Calculated results with some random noise added

wurtzite aluminum nitride in P6_3mc, complex formed by an Y-on-Al substitution and a Zn-on-Al substitution (YAl–ZnAl) by approximate HSE06 hybrid DFT => binding energy (positive if they attract) (between neutral defects) 0.15 eV
diamond cubic silicon, complex formed by a Ge substitutional and the N interstitial (Ge_Si–N_i) by approximate HSE06 hybrid DFT => binding energy (positive if they attract) (Ge_Si(0) + N_i(+1) → Ge_Si–N_i(+1)) 0.11 eV
HfZrO4 in Pc, C on O's site next to F on O's site, an ordered alloy by approximate HSE06 hybrid DFT => binding energy (positive if they attract) (C_O(+2) + F_O(+1) → C_O–F_O(+3)) -0.25 eV
monoclinic ZrO2 in P21/c, C on O's site next to Mg on Zr's site by approximate HSE06 hybrid DFT (remark: the host may rearrange around C_O(+4)) => binding energy (positive if they attract) (C_O(+4) + Mg_Zr(-2) → C_O–Mg_Zr(+2)) 3.64 eV